Values estimated by a neural network (not first-principles results):

ML-r2SCAN meta-GGA run on Cu3(LuO3)F3 (P63/m) finished: r2SCAN gap without the coupling = 1.1 eV
ML-r2SCAN meta-GGA run on K2Th4Si2Sn4O17 (P-3m1) finished: r2SCAN gap without the coupling = 2.8 eV
ML-r2SCAN meta-GGA run on Ba2Y8ZnGe2O17 (Cmc21) finished: r2SCAN gap without the coupling = 2.8 eV
ML-r2SCAN meta-GGA run on BiYBr6 (C2) finished: r2SCAN gap without the coupling = 3.9 eV
ML-r2SCAN meta-GGA run on KAuBr2Cl (I4/mmm) finished: r2SCAN gap without the coupling = 0.4 eV
ML-r2SCAN meta-GGA run on Hg3AsS4 (P21/c) finished: r2SCAN gap without the coupling = 1.4 eV
ML-r2SCAN meta-GGA run on Tl6Ge2O7 (P-3) finished: r2SCAN gap without the coupling = 1.9 eV
ML-r2SCAN meta-GGA run on hydrogen chloride (P21/c) finished: r2SCAN gap without the coupling = 6.7 eV
ML-r2SCAN meta-GGA run on Ca2H2ClF (P4mm) finished: r2SCAN gap without the coupling = 4.5 eV
ML-r2SCAN meta-GGA run on HgHfO3 (R3c) finished: r2SCAN gap without the coupling = 1.8 eV
ML-r2SCAN meta-GGA run on C13H13NTe6 (P-1) finished: r2SCAN gap without the coupling = 0.8 eV
ML-r2SCAN meta-GGA run on copper cadmium tin sulfide (I-42m) finished: r2SCAN gap without the coupling = 0.3 eV
ML-r2SCAN meta-GGA run on Cs3TiNb9W2O26 (P31) finished: r2SCAN gap without the coupling = 0.7 eV
ML-r2SCAN meta-GGA run on BaMg3GeN4 (Cm) finished: r2SCAN gap without the coupling = 2.0 eV
ML-r2SCAN meta-GGA run on CoSeCl (P3m1) finished: r2SCAN gap without the coupling = 1.3 eV
ML-r2SCAN meta-GGA run on K2LaTl3I8 (P1) finished: r2SCAN gap without the coupling = 3.0 eV
ML-r2SCAN meta-GGA run on CsBr4 (P21/c) finished: r2SCAN gap without the coupling = 2.2 eV
ML-r2SCAN meta-GGA run on SrGeF4 (P4/nmm) finished: r2SCAN gap without the coupling = 4.5 eV
ML-r2SCAN meta-GGA run on UC10O2P2H10Br4 (P-1) finished: r2SCAN gap without the coupling = 1.9 eV
ML-r2SCAN meta-GGA run on K2PrYTe2Se2O16 (P-1) (remark: 4f levels left out) finished: r2SCAN gap without the coupling = 3.7 eV
ML-r2SCAN meta-GGA run on Rb2AgIrCl6 (I4/m) finished: r2SCAN gap without the coupling = 1.3 eV
ML-r2SCAN meta-GGA run on CsLiPtCl6 (P4mm) finished: r2SCAN gap without the coupling = 2.0 eV
ML-r2SCAN meta-GGA run on KNaMgBr9Cl7 (Cc) finished: r2SCAN gap without the coupling = 1.9 eV
ML-r2SCAN meta-GGA run on Sc2MnSn2S9 (P21/c) finished: r2SCAN gap without the coupling = 0.6 eV
ML-r2SCAN meta-GGA run on C6H6CdN4O4 (P-1) finished: r2SCAN gap without the coupling = 2.9 eV
ML-r2SCAN meta-GGA run on BaNiV2O7 (Pnma) finished: r2SCAN gap without the coupling = 2.5 eV
ML-r2SCAN meta-GGA run on BaYGaSe2S2 (P21) finished: r2SCAN gap without the coupling = 2.1 eV
ML-r2SCAN meta-GGA run on Ba2SrCaCl8 (P1) finished: r2SCAN gap without the coupling = 5.9 eV
ML-r2SCAN meta-GGA run on rubidium uranyl nitrate (R-3c) finished: r2SCAN gap without the coupling = 3.0 eV
ML-r2SCAN meta-GGA run on C10H10Cl4O2 (P-1) finished: r2SCAN gap without the coupling = 3.5 eV
ML-r2SCAN meta-GGA run on Cs4InSbCl12 (I4mm) finished: r2SCAN gap without the coupling = 1.2 eV
ML-r2SCAN meta-GGA run on K4SrU3O12 (Im-3m) finished: r2SCAN gap without the coupling = 2.3 eV